These calculated values have been blurred a little, so none is exact

CuAu-type In₀.₅Ga₀.₅As, complex of Te substituting for As and a H interstitial, an ordered alloy | approximate HSE06 | binding energy (positive if they attract) (Fermi level at the valence band's top): -0.15 eV